Rough figures, taken from calculations and perturbed at random.

Using approximate r2SCAN+rVV10, we find that the unrelaxed interfacial cleavage energy for a thallium (10-10) contact to 1L tungsten disulfide is 0.05 J m-2.
The entry for the arsenic impurity occupying silicon site 1 in plane 5, surrounded by 4 Si, at an amorphous Ti0.50Si0.50 contact on silicon (sample 3) records the approximate HSE06 with spin–orbit coupling ΔE_seg (bulk reference) as about 0.00 eV.
In the approximate DFT-HSE06 description of the Sn_In–Mg_In pair in bixbyite indium(III) oxide, the association energy (positive = bound) for neutral pair from neutral constituents is about 2.0 eV.
Approximate r2SCAN+rVV10 with HSE06 band edges puts the conduction band offset ΔEc (positive if lower in the bottom layer) for the 2D heterostructure hafnium disulfide/magnesium thioaluminate at -1.8 eV.
Within the approximate DFT-r2SCAN approximation, the work of separation with slabs frozen at the interface geometry for crystalline NbTiN2 on amorphous Al2O3 with 4.5 O/nm² between them (remark: a learned potential made the glass) takes the value about 3.90 J m-2.
For the conduction band offset ΔEc (positive if lower in the substrate) of cadmium telluride (111)B covered by MgB9N (0001), approximate r2SCAN+rVV10 with HSE06 band edges yields 0.7 eV.
For the ΔE_seg (bulk reference) for the phosphorus impurity occupying germanium site 1 in plane 2, surrounded by 4 Ge, at an amorphous Ti0.50Ge0.50 contact on germanium (sample 1), the approximate r2SCAN (VASP, relaxed) value is about -0.56 eV.
For reference, the approximate r2SCAN+rVV10 with HSE06 band edges conduction band offset ΔEc (positive if lower in the substrate) for LSO (20-1) covered by hafnium disulfide (0001) is about -3.2 eV.
